{"formula": "F in Co at 550 K", "xc": "ML-r2SCAN", "free energy of solute segregation to grain boundaries [eV]": -1.3}
{"formula": "Hg in Ni at 450 K", "xc": "ML-r2SCAN", "free energy of solute segregation to grain boundaries [eV]": -0.8}
{"formula": "Hg in Al at 800 K", "xc": "ML-r2SCAN", "free energy of solute segregation to grain boundaries [eV]": -0.4}
{"formula": "Ca impurity in Ru at T = 550 K", "xc": "ML-r2SCAN", "free energy of solute segregation to grain boundaries [eV]": -1.2}